Estimated by a model fitted to DFT

[estimated r2SCAN+rVV10] P6₃mc GaN (101̄0)/Pm3̄m SrMnO₃ (111): work of separation = 2.23 J/m²
[estimated r2SCAN+rVV10] Cu (111) on a CdF₂ (111) substrate (remark: this method failed a lab check: a work of adhesion's change between two substrates): work of separation = 0.76 J/m²
[estimated r2SCAN+rVV10] Fm-3m Rb2Se(111) on Cmc21 Mg2PN3(100): work of separation = 0.38 J/m²
[estimated r2SCAN+rVV10] Pnnm NiSb₂ (010)/R3̄m PtCoO₂ (0001): work of separation = 3.47 J/m²
[estimated r2SCAN+rVV10] I4/mmm HfH2(112) on P41212 SiO2(001) (remark: this method failed a lab check: work of separation): work of separation = 2.36 J/m²
[estimated r2SCAN+rVV10] I4/mmm Bi2O2Te(101) on P-1 Bi4O7(100): work of separation = 0.98 J/m²
[estimated r2SCAN+rVV10] P6₃/mmc RhTe (101̄0)/I4₁/amd CaCrO₄ (101) (remark: this method failed a lab check: work of separation): work of separation = 0.47 J/m²
[estimated r2SCAN+rVV10] Cmcm La₃TaO₇ (001)/Pnma GdGaO₃ (001): work of separation = 1.96 J/m²
[estimated r2SCAN+rVV10] I4̄2m Cu₂CdSnS₄ (001)/Fd3̄m Ge (100): work of separation = 0.74 J/m²
[estimated r2SCAN+rVV10] Cmcm YGe₃ (010)/I4/mmm TiAl₃ (001): work of separation = 4.24 J/m²
[estimated r2SCAN+rVV10] Fd3̄m YPt₂ (100)/P6₃/mmc Nb₂AlC (0001): work of separation = 4.27 J/m²
[estimated r2SCAN+rVV10] Pm-3m Ti3AlN(110) on P4/mmm NbIr(100): work of separation = 5.67 J/m²